Surrogate-model predictions

surrogate r2SCAN+rVV10 run on hexagonal Pd2Ge (10-10)/tetragonal CuBSe2 (101) interface (remark: this method failed a lab check: work of separation) finished: separation work = 1.64 J/m²
surrogate r2SCAN+rVV10 run on cubic Fe (110)/trigonal ZrS2 (0001) interface (remark: this method failed a lab check: work of separation) finished: separation work = 1.66 J/m²
surrogate r2SCAN+rVV10 run on orthorhombic perovskite SrNbO3 (010)/cubic ScS (100) interface finished: separation work = 1.71 J/m²
surrogate r2SCAN+rVV10 run on Pa-3 PdSb2(111) on P-3m1 PtS2(0001) (remark: this method failed a lab check: work of separation) finished: separation work = 0.88 J/m²
surrogate r2SCAN+rVV10 run on C2/m Pt3Si(10-1) on P63/mmc Zr(0001) finished: separation work = 4.97 J/m²
surrogate r2SCAN+rVV10 run on hexagonal Sr (10-11)/hexagonal Ti (10-11) interface finished: separation work = 1.65 J/m²
surrogate r2SCAN+rVV10 run on α-Th (100)/monoclinic ScNbO4 (110) interface (remark: this method failed a lab check: work of separation) finished: separation work = 1.65 J/m²
surrogate r2SCAN+rVV10 run on Au(001) on Al2SiO5(101) (andalusite structure) (remark: this method failed a lab check: a work of adhesion's change between two substrates) finished: ideal work of separation (W_sep) = 0.64 J/m²